Q: What does ML-r2SCAN meta-GGA give for B4 Ho1 Mo1 [Pbam]?
A: The universal elastic anisotropy index is 0.063.

Task: estimate the ML-r2SCAN meta-GGA result for Cu4 Mg1 Mn1 Pd2 [P4/mmm].
Answer: universal elastic anisotropy index 2.05

Task: estimate the ML-r2SCAN meta-GGA result for Au3 Ba6 Rh4 Ru2 Sr12 [Fm-3m].
Answer: universal elastic anisotropy index 0.168

Task: estimate the ML-r²SCAN+rVV10 result for BaThNiGe [R3m].
Answer: universal elastic anisotropy index 3.4